ML estimates for real and hypothetical materials.

A Si substitutional on Al (SiAl) in Cu2Al2TeSe3 (C2, No. 5) was studied in ML-DD-RSH-CAM (remark: further charges may be stable), where its (+/0) thermodynamic transition level above the valence band edge equals 1.97 eV. A Zr substitutional on Tm (ZrTm) in Tm6UO12 (R-3, No. 148) was studied in ML-HSE06 (remark: further charges may be stable; 4f levels left out), where its (+/0) thermodynamic transition level above the valence band edge equals 2.64 eV. A Sr substitutional on Ag (SrAg) in Ag2ScInO4 (P-3m1, No. 164) was studied in ML-r²SCAN with HSE06 band edges (remark: further charges may be stable), where its (+/0) thermodynamic transition level above the valence band edge equals 2.12 eV. A S antisite on the Sb site (SSb) in BiSbS3 (Pnma, No. 62) was studied in ML-HSE06 (remark: further charges may be stable), where its (+/0) thermodynamic transition level above the valence band edge equals 0.94 eV. A Ca substitutional on Sr (CaSr) in Sr2GaGeN (P21/m, No. 11) was studied in ML-HSE06 (remark: further charges may be stable), where its (+/0) thermodynamic transition level above the valence band edge equals 0.01 eV. A missing O atom (Va_O) in V2W3O14 (Pmmn, No. 59) was studied in ML-r²SCAN with HSE06 band edges (remark: further charges may be stable), where its (+/0) thermodynamic transition level above the valence band edge equals 2.57 eV. A Cl substitutional on S (ClS) in Rb4La3CeS8 (R-3m, No. 166) was studied in ML-HSE06 (remark: further charges may be stable), where its (+/0) thermodynamic transition level above the valence band edge equals 2.55 eV. N on O's site in Y3ScO6 (Cmc21) was studied in ML-HSE06 (remark: further charges may be stable), where its (+/0) thermodynamic transition level above the valence band edge equals 1.62 eV. An Al antisite on the Sb site (AlSb) in Ca3Al2Sb4 (C2/c, No. 15) was studied in ML-HSE06 (remark: further charges may be stable), where its (+/0) thermodynamic transition level above the valence band edge equals 0.01 eV. Within ML-HSE06, a S substitutional on O (SO) in Y2W3O12 (Pbcn, No. 60) (remark: further charges may be stable) is found to have a (+/0) thermodynamic transition level above the valence band edge of 1.46 eV. Within ML-HSE06, a missing O atom (VO) in Ca2SiO4 (Pbam, No. 55) (remark: further charges may be stable) is found to have a (+/0) thermodynamic transition level above the valence band edge of 3.94 eV. Al on Mg's site in MgV2O6 (C2/m) was studied in ML-HSE06 (remark: further charges may be stable), where its (+/0) thermodynamic transition level above the valence band edge equals 3.15 eV. An Al substitutional on Zn (AlZn) in Ba2ZnSi2O7 (C2/c, No. 15) was studied in ML-HSE06 (remark: further charges may be stable), where its (+/0) thermodynamic transition level above the valence band edge equals 5.57 eV. Al on Ge's site in CaGeSiO5 (C2/c) was studied in ML-r²SCAN with HSE06 band edges (remark: further charges may be stable), where its (+/0) thermodynamic transition level above the valence band edge equals 0.66 eV. A missing N atom (VN) in Y2GaN3 (C2/c, No. 15) was studied in ML-HSE06 (remark: further charges may be stable), where its (+/0) thermodynamic transition level above the valence band edge equals 2.54 eV. Within ML-HSE06, Al on Si's site in Sr3B2Si3O12 (Ia-3d) (remark: further charges may be stable) is found to have a (+/0) thermodynamic transition level above the valence band edge of 0.32 eV.